a-SiO2/(Sc,Ba)O_x/a-HfO2 (Sc:Ba = 75:25 in the interlayer) by ML-r2SCAN (remark: a learned potential made the glass; this method failed a lab check; the HfO2 is largely crystalline) -> shift in threshold voltage -0.560 V
a-SiO2/tellurium oxide/a-HfO2 heterostructure by ML-r2SCAN (remark: a learned potential made the glass; this method failed a lab check; the HfO2 is largely crystalline) -> shift in threshold voltage -0.913 V
a-SiO2/(Be,Tl)O_x/a-HfO2 (Be:Tl = 50:50 in the interlayer) by ML-r2SCAN (remark: a learned potential made the glass; this method failed a lab check; the HfO2 is largely crystalline) -> shift in threshold voltage -0.720 V
amorphous SiO2/HfO2 with an oxide layer of 75% La and 25% Ce by ML-r2SCAN (remark: a learned potential made the glass; this method failed a lab check; the HfO2 is largely crystalline) -> shift in threshold voltage -0.578 V
a-SiO2/(Ga,Sr)O_x/a-HfO2 (Ga:Sr = 75:25 in the interlayer) by ML-r2SCAN (remark: a learned potential made the glass; this method failed a lab check; the HfO2 is largely crystalline) -> shift in threshold voltage -0.316 V
a-SiO2/(Sr,U)O_x/a-HfO2 (Sr:U = 50:50 in the interlayer) by ML-r2SCAN (remark: a learned potential made the glass; this method failed a lab check; the HfO2 is largely crystalline) -> shift in threshold voltage -0.481 V
a-SiO2/(Ba,Sr)O_x/a-HfO2 (Ba:Sr = 75:25 in the interlayer) by ML-r2SCAN (remark: a learned potential made the glass; this method failed a lab check; the HfO2 is largely crystalline) -> shift in threshold voltage -1.325 V
amorphous SiO2/HfO2 with an oxide layer of Ga by ML-r2SCAN (remark: a learned potential made the glass; this method failed a lab check; the HfO2 is largely crystalline) -> shift in threshold voltage 0.134 V
a-SiO2/(Ti,Mg)O_x/a-HfO2 (Ti:Mg = 75:25 in the interlayer) by ML-r2SCAN (remark: a learned potential made the glass; this method failed a lab check; the HfO2 is largely crystalline) -> shift in threshold voltage -0.132 V
amorphous SiO2/HfO2 with an oxide layer of W, at 3.6×10¹⁴ cations/cm² by ML-r2SCAN (remark: a learned potential made the glass; this method failed a lab check; the HfO2 is largely crystalline) -> shift in threshold voltage -0.222 V
a-SiO2/(Yb,Dy)O_x/a-HfO2 (Yb:Dy = 75:25 in the interlayer) by ML-r2SCAN (remark: a learned potential made the glass; this method failed a lab check; the HfO2 is largely crystalline) -> shift in threshold voltage -0.300 V
a-SiO2/(Nb,W)O_x/a-HfO2 (Nb:W = 50:50 in the interlayer) by ML-r2SCAN (remark: a learned potential made the glass; this method failed a lab check; the HfO2 is largely crystalline) -> shift in threshold voltage -0.215 V